According to ML-HSE06 + spin-orbit coupling, the GaAs0.125P0.875/In0.875Al0.125P interface, strained to InP (001) (remark: this method failed a lab check) has a ΔEc (In0.875Al0.125P relative to GaAs0.125P0.875) of 0.1 eV.

According to ML-HSE06 + spin-orbit coupling, the Si0.1875Ge0.8125/Si0.46875Ge0.46875Sn0.0625 interface, strained to Ge (001) (remark: this method failed a lab check) has a ΔEc (Si0.46875Ge0.46875Sn0.0625 relative to Si0.1875Ge0.8125) of -0.2 eV.